README: all listed values are machine-learned estimates of what the stated method would give and should not be cited as calculations or measurements. Some random noise has been added.

The predicted relaxed work of separation (cost per unit area of detaching the film, with the impurity on the more favourable face) for Nb(110)/Nb2O5(111) (B-type pentoxide structure) with 10.9 B atoms per square nanometre between film and substrate (remark: not checked against measurements), using estimated r2SCAN, is 0.9 J/m2.
Next is the Zn interstitial at the junction of amorphous HfO2 and Ge(001) (remark: an idealized interface; a learned potential made the glass), where estimated r2SCAN puts the interfacial dopant segregation energy at -2.4 eV.
Note that the estimated HSE06 pairing energy (isolated neutral defects minus neutral pair, positive if bound) for one vanadium atom in an interstitial position and the B_i defect in adjacent positions in the silicon lattice is 1.67 eV.
Property: relaxed work of separation (cost per unit area of detaching the film, with the impurity on the more favourable face); system: a film of Co(0001) on TaN-ended ε-Fe2N-type Ta2N(-12-11) with 6.9e14 atoms/cm² of Zr at the interface (remark: not checked against measurements); estimated r2SCAN value: about 3.6 J/m².
We report the estimated HSE06 defect-pair binding energy for the 1NN complex of a single Pt interstitial with substitutional Sc on the Ga site in GaSb (remark: all defects neutral) as about 2.0 eV.
[estimated r2SCAN+rVV10] The work of separation (relaxed, with the impurity staying on whichever surface gives the lower energy) for the interface between W(110) and Hf-ended orthorhombic perovskite-type SrHfO3(101) containing an amount of C equivalent to 1/4 ML (remark: this method failed a lab check: a work of adhesion's change between two substrates) is 1.4 J/m².
The interstitial-to-cluster binding energy for the O interstitial held at a cluster of two Bi substituted next to a vacancy in silicon (remark: all defects neutral), according to estimated HSE06, is 2.2 eV.
Method: estimated HSE06; property: defect-pair binding energy; structure: SiGe, ordered as zinc blende (the real alloy is random) with substitutional Se on the Si site sitting right next to the Cr_Ge substitutional defect (remark: all defects neutral); value: about 2.1 eV.
